A machine-learned model estimated all of the following values to approximate the stated functional; they are not calculations or measurements. Some random noise has been added.

The ML-estimated hybrid DFT (HSE06) functional places the binding energy (positive if they attract) (between neutral defects) for P on Ti's site next to interstitial B in rutile TiO2 (P42/mnm) at about 0.8 eV.
Method: ML-estimated hybrid DFT (HSE06); property: binding energy (positive if they attract) (between neutral defects); structure: a pair made of tungsten replacing cerium and bismuth replacing oxygen in ceria (ceric oxide) (Fm-3m, cubic); value: about 1.49 eV.
[ML-estimated hybrid DFT (HSE06)] The binding energy of the complex (neutral pair from neutral constituents, positive means attraction) for a pair made of Nb incorporated on the Al sublattice and C at an interstitial site in alpha-alumina (R-3c) is 5.69 eV.
The ML-estimated DFT (r2SCAN) functional places the interfacial work of separation (both surfaces relaxed, impurity retained by the one that binds it more strongly) for Ag(001) on SiO2(111) (α-cristobalite type) with H at 9.5 atoms per nm² where the two meet (remark: not checked against measurements) at 0.5 J m-2.
Our ML-estimated hybrid DFT (HSE06) estimate of the pair binding energy (neutral defects, energy cost of separating the pair) for a vacancy on the Si sublattice adjacent to La replacing Si (V(Si)–La(Si)) in orthorhombic N2OSi2 (Cmc21, no. 36) is 4.3 eV.
Using ML-estimated hybrid DFT (HSE06), we find that the binding energy (positive means attraction) for neutral pair from neutral constituents for the niobium-calcium pair (Nb$_{Ge}$–Ca$_{Ge}$) in zinc-blende Si$_{0.5}$Ge$_{0.5}$ (F$\bar{4}$3m, an ordered alloy) is 1.7 eV.
ML-estimated hybrid DFT (HSE06) predicts the binding energy (positive if they attract) (between neutral defects) for a complex of a Co interstitial and a W interstitial in zinc blende SiGe (ordered arrangement of the alloy atoms) to be 1.0 eV.
Within ML-estimated DFT (r2SCAN), the segregation energy for an interstitial Pd atom at the boundary between Si(100) and a film of Yb (remark: an idealized interface) comes to about -2.9 eV.
We report the ML-estimated r²SCAN+rVV10 relaxed separation work for the Ag(111)/W-terminated tungsten carbide-type WC(0001) interface with O at an areal density of 13.7 nm^-2 (remark: this method has passed no lab check, and failed one on pairs that react) as 0.8 J m-2.
Here the dopant segregation energy (positive if the dopant prefers the semiconductor interior to every interface site) for a substitutional Al atom in the interfacial region of NiAs2 (relaxed from COD 9012572)/Si(100) (remark: an idealized interface) is given by ML-estimated DFT (r2SCAN) as -1.09 eV.
[ML-estimated DFT (r2SCAN)] The work of separation (relaxed separated slabs minus the joined interface, per unit area, with the impurity on its preferred side) for ZrO2(100) (polar orthorhombic hafnia type) covered first with O impurities at 1.2e15 cm⁻² and then with Nb(110) (remark: not checked against measurements) is 1.01 J m-2.
[ML-estimated DFT (r2SCAN)] The dopant segregation energy (best interface site relative to the semiconductor interior, negative if the interface is preferred) for one As atom in place of a host Si atom located at the Si(111)/V3B2 boundary (remark: an idealized interface) is -0.79 eV.
The ML-estimated r²SCAN+rVV10 number for the relaxed work of adhesion of an interface holding O at an areal density of 4.4 nm^-2 between Al(111) and C49-type HfSi2(111) (remark: this method has passed no lab check, and failed one on pairs that react) is about 1.7 J m-2.
